Machine-learning estimates for materials that may not exist.

formula	space group	functional	vibrational frequency with the highest IR intensity [1/cm]
In2Mo3O12 (indium molybdate)	No. 60	ML-r2SCAN meta-GGA	844
PdZnHf3F16	No. 12	ML-r2SCAN and HSE06	470